MgAg2IrPdF10 (I4mm) was studied in ML-r2SCAN, where its predicted bandgap energy equals 0.2 eV.
Within an ML model of a dielectric-dependent hybrid + spin-orbit coupling, the KTaO3–Ba0.5Pb0.5ZrO3 heterointerface (substrate: YInO3(001)) (remark: this method failed a lab check) is found to have a conduction band discontinuity ΔE_c (positive if higher in the second layer) of 1.1 eV.
Within ML-r2SCAN, a neutral ruthenium vacancy in Ru3Sn2 intermetallic (Pnma, No. 62) (Ru-rich) is found to have a defect formation enthalpy ΔH_f of 0.1 eV.
the GaAs–ZnSSe (Se fraction 0.875) heterointerface (substrate: GaAs(001)) was studied in ML-HSE06 + spin-orbit coupling (remark: this method failed a lab check), where its valence band discontinuity ΔE_v (positive if higher in the first layer) equals 0.9 eV.
Within ML-r2SCAN, ullmannite-type BiIrSe(110) surface (from the bulk band edges) is found to have a VBM depth below vacuum of 4.9 eV.
Within ML-r2SCAN on a learned potential's paths, vacancy-mediated manganese self-diffusion in magnesium manganese oxide Mg2Mn3O8 (Pmn21, No. 31) (ion charge: 1, path: the easiest) is found to have a barrier height for migration of 2.0 eV.
Tl3FeBr2Cl4 (P21/c, No. 14) was studied in ML-r2SCAN+U, where its effective mass of holes equals 1.9 m₀.
the CuTc/a-ZrO2 interface, interfacial oxygen 7 nm⁻² was studied in ML-r2SCAN (remark: a learned potential made the glass), where its unrelaxed work of separation equals 2.8 J/m^2.
a film of Ni(001) on corundum-type In2O3(11−20) was studied in ML-r2SCAN+rVV10 with HSE06 band edges, where its n-SBH equals -0.5 eV.
Within ML-r2SCAN+rVV10 with HSE06 band edges, CuScO2(11-22) [P63/mmc] deposited on MgO2H2(0001) [P-3m1] is found to have a valence band discontinuity ΔE_v (positive if higher in the film) of 3.0 eV.
Dy3O4F(011) surface (C2, No. 5) was studied in ML-r2SCAN, where its surface energy equals 1.0 J/m^2.
the β-(Al0.25Ga0.75)2O3–β-Al0.25In0.25Ga1.5O3 heterointerface (substrate: β-AlIn0.5Ga0.5O3(010)) was studied in an ML model of a dielectric-dependent hybrid + spin-orbit coupling (remark: this method failed a lab check), where its conduction band discontinuity ΔE_c (positive if higher in the second layer) equals -0.4 eV.
Within ML-r2SCAN+rVV10, glassy Al23.1Si16O49.3N11.6 (remark: a learned potential made the glass) is found to have a modulus of elasticity of 141 GPa.
the potassium gallium aluminum telluride K2GaAlTe4 (I-42m, No. 121) was studied in ML-r2SCAN+rVV10, where its E_form equals -0.9 eV per atom.
Within ML-r2SCAN, amorphous Hf63Al21Zr16 oxide (remark: a learned potential made the glass) is found to have a low-frequency dielectric constant of 18.
Within ML-r2SCAN+rVV10 with HSE06 band edges, a film of RuAl(110) on Hf-terminated SrHfO3(010) is found to have an n-SBH of 2.5 eV.